Approximate values: calculated results with some random noise added.

Entry for the N_O–F_i complex in monoclinic ZrO2 (remark: N_O–F_i(+4) can rearrange into a lower defect; the host may rearrange around N_O–F_i(+4); N_O–F_i can rearrange into a lower defect; the host may rearrange around F_i(0); F_i can rearrange into a lower defect): approximate PBE0 binding energy Eb for N_O^{4+} + F_i^{0} -> (N_O-F_i)^{4+} (energy released on pairing) = 1.91 eV.
Next is N on O's site next to Sr on Hf's site in monoclinic HfO2 (P21/c), where approximate HSE06 puts the binding energy Eb for N_O^{-} + Sr_Hf^{2-} -> (N_O-Sr_Hf)^{3-} (energy released on pairing) at -0.91 eV.
Estimated binding energy Eb for Fermi energy at the valence band edge (energy released on pairing) for the Zn_Al–V_O complex in alpha-Al2O3 (R-3c) (approximate HSE06): about 0.2 eV.
The table lists the approximate r2SCAN binding energy Eb for B_Mg^{-} + Na_Mg^{-} -> (B_Mg-Na_Mg)^{2-} (energy released on pairing) for B on Mg's site next to Na on Mg's site in MgO (Fm-3m) as -0.35 eV.
In approximate r2SCAN, the binding energy Eb for B_Be^{-} + B_Be^{+} -> (B_Be-B_Be)^{0} (energy released on pairing) associated with B on Be's site next to B on Be's site in wurtzite BeO (P63mc) is about 1.84 eV.
Modelling the Ge_Ga–N_O complex in β-Ga2O3 (C2/m) with approximate PBE0, one finds that the binding energy Eb for Ge_Ga^{+} + N_O^{0} -> (Ge_Ga-N_O)^{+} (energy released on pairing) is about 0.46 eV.
According to approximate r2SCAN, the binding energy Eb for Al_Zn^{+} + Cl_Te^{+} -> (Al_Zn-Cl_Te)^{2+} (energy released on pairing) for the Al_Zn–Cl_Te complex in zinc telluride ZnTe (F-43m) (remark: Al_Zn–Cl_Te can rearrange into a lower defect) equals about -0.4 eV.
Going by approximate HSE06, the binding energy Eb for Fermi energy at the valence band edge (energy released on pairing) for B on C's site next to Si on C's site in 4H-SiC (P63mc) should be about 1.70 eV.
At the approximate r2SCAN level, the binding energy Eb for F_O^{-} + H_i^{-} -> (F_O-H_i)^{2-} (energy released on pairing) for F on O's site next to interstitial H in HfO2 (Pca21) is about 0.60 eV.
Based on approximate HSE06, the binding energy Eb for Fermi energy at the valence band edge (energy released on pairing) for the Ga_As–Ga_As complex in cubic GaAs is estimated at about 0.42 eV.
Evaluating the binding energy Eb for Ca_Hf^{0} + Li_i^{+} -> (Ca_Hf-Li_i)^{+} (energy released on pairing) for Ca on Hf's site next to interstitial Li in monoclinic HfO2 (P21/c) (remark: the host may rearrange around Ca_Hf–Li_i(+1); the host may rearrange around Ca_Hf(0)) with approximate HSE06 gives about 0.06 eV.
The approximate HSE06 binding energy Eb for Fermi energy at the conduction band edge (energy released on pairing) for the N_S–Ti_Mo complex in molybdenite (MoS2) (P63/mmc) is -1.06 eV.
